TeSe (space group #1), Br at the Se position, in the growth limit that most favours this defect by ML-r²SCAN+rVV10 with HSE06 band edges (remark: further charges may be stable) → formation energy with the Fermi level at midgap 1.23 eV
Ga2AgI2Br2 (space group #12) by ML-HSE06 hybrid DFT → estimated energy gap 2.72 eV
AlLiK2F6 (space group #14), T/K = 300 by ML-r2SCAN meta-GGA → κL (isotopically pure) 1.66 W m⁻¹ K⁻¹
Zn4Nb12Mg6N3 (space group #82) by ML-r2SCAN meta-GGA → Drude plasma energy ħΩ_p 1.73 eV
a-Si15.5Ti15.5Al2.7O66.2 by ML-HSE06 hybrid DFT (remark: a learned potential made the glass) → estimated Eg (with band tails) 4.40 eV
Ti4TbN6 (space group #69) by ML-r2SCAN meta-GGA → ΔHf -1.77 eV/atom
Ru4Ir7FeAl4Sr3 (space group #157) by ML-r2SCAN meta-GGA → Drude plasma energy ħΩ_p 2.44 eV
CuYAs2 (space group #129) by ML-DFT (PBEsol) → room-temperature resistivity 19.1 μΩ·cm
NiGeF6(01-12) (space group #148) by ML-RPBE → energy of adsorption of OH (GGA-RPBE) 1.71 eV
double-layer Sr(OH)2 by ML-r²SCAN+rVV10 (remark: this method failed a lab check) → work of adhesion 0.477 J m⁻²
ZnNi3Ta2(100) (space group #217) by ML-r2SCAN meta-GGA → work function 4.45 eV
Hg2Be10CsSbI28 (space group #57) by ML-r2SCAN meta-GGA → ΔHf -0.67 eV/atom